Q: What does ML-DFT-HSE06 give for monoclinic La₃Hf₂Sc₃Ag₆Te₁₆ (P2₁/m)?
A: The predicted band gap is 0.84 eV.

Task: estimate the ML-DFT-HSE06 result for AgCo4InSe8 (F-43m).
Answer: predicted band gap 1.04 eV

Q: What does ML-DFT-HSE06 give for monoclinic ordered CsLiPS₃ (C2/m)?
A: The predicted band gap is 3.65 eV.

Q: What does ML-DFT-HSE06 give for triclinic C₁₁H₁₁IN₄O (P1̄)?
A: The predicted band gap is 3.48 eV.

Q: What does ML-DFT-HSE06 give for orthorhombic Sr₂ZnS₃ (Pnma)?
A: The predicted band gap is 3.37 eV.

Task: estimate the ML-G0W0 with spin-orbit coupling result for Li2(NH3)Se (P21/c).
Answer: predicted band gap 5.40 eV

Q: What does ML-DFT-HSE06 give for GdCa2O4 (Fd-3m)?
A: The predicted band gap is 0.00 eV.

Q: What does ML-DFT-HSE06 give for trigonal Ba₃Ti₄FeNi₆BiO₂₀ (P312)?
A: The predicted band gap is 3.36 eV.

Task: estimate the ML model of an optimally tuned hybrid result for pyrochlore terbium stannate (remark: 4f levels left out).
Answer: predicted band gap 5.37 eV

Q: What does ML-DFT-HSE06 give for cubic Tl₂Si₂Se₅ (P4̄3m)?
A: The predicted band gap is 2.55 eV.

Q: What does ML-DFT-HSE06 give for triclinic W₅O₁₂F₆ (P1)?
A: The predicted band gap is 3.43 eV.

Q: What does ML-DFT-HSE06 give for monoclinic Ge₂ZrF₈ (C2/m)?
A: The predicted band gap is 5.58 eV.